Estimated by a model fitted to DFT

Pm-3m PrMg(100) on Fm-3m YB12(110) / surrogate r2SCAN+rVV10 / ideal work of separation (W_sep) 3.53 J m-2
Pnnm RuSb2(110) on P-4m2 AlGaAs2(100) [zincblende (110)] / surrogate r2SCAN+rVV10 / ideal work of separation (W_sep) 0.86 J m-2
Cu2GeTe3(010) with a NbB2(10-11) overlayer / surrogate r2SCAN+rVV10 / ideal work of separation (W_sep) 1.25 J m-2
TiSe2(0001) with a TmAu(111) overlayer / surrogate r2SCAN+rVV10 / ideal work of separation (W_sep) 1.87 J m-2
SrBi2O4(100) with a Mo2N(101) overlayer / surrogate r2SCAN+rVV10 (remark: this method failed a lab check: work of separation) / ideal work of separation (W_sep) 1.2 J m-2
Y2C(10-14) with a LaCu2(0001) overlayer / surrogate r2SCAN+rVV10 / ideal work of separation (W_sep) 2.39 J m-2
Ag2SeO4(001) with a Cd(0001) overlayer / surrogate r2SCAN+rVV10 (remark: this method failed a lab check: work of separation) / ideal work of separation (W_sep) 0.86 J m-2
K(110) bonded to ThO2(110) / surrogate r2SCAN+rVV10 (remark: this method failed a lab check: a work of adhesion's change between two substrates) / separation work 0.55 J m-2
Cu(100) with a FeNi3(111) overlayer / surrogate r2SCAN+rVV10 / ideal work of separation (W_sep) 3.72 J m-2
tetragonal HfO2(100) with a Nb5N6(10-10) overlayer / surrogate r2SCAN+rVV10 (remark: this method failed a lab check: work of separation) / ideal work of separation (W_sep) 2.45 J m-2
Pm-3m SrHg(110) on P63/mmc Pm(0001) / surrogate r2SCAN+rVV10 / ideal work of separation (W_sep) 1.56 J m-2
Pm-3m ScPd3(100) on P-43m Cu3TaSe4(100) / surrogate r2SCAN+rVV10 (remark: this method failed a lab check: work of separation) / ideal work of separation (W_sep) 1.48 J m-2
Ba3Nb2O8(01-12) with a Cu2HgSiS4(010) overlayer / surrogate r2SCAN+rVV10 / ideal work of separation (W_sep) 0.58 J m-2
Zr2InN(10-10) with a CoSi2(111) overlayer / surrogate r2SCAN+rVV10 / ideal work of separation (W_sep) 2.15 J m-2
trigonal La2O3(01-11) with a Li2S(111) overlayer / surrogate r2SCAN+rVV10 / ideal work of separation (W_sep) 0.93 J m-2
In(101) with a ThRh3(100) overlayer / surrogate r2SCAN+rVV10 / ideal work of separation (W_sep) 3.82 J m-2